# Properties predicted by machine learning

compound	symmetry	functional	result
As1 K1 Mg1 O4	P6₃, hexagonal	ML-r²SCAN	bulk modulus B0 42.1 GPa
Cd1 K2 S4 Zn2	C2/m, monoclinic	ML-r²SCAN	optical dielectric constant 4.67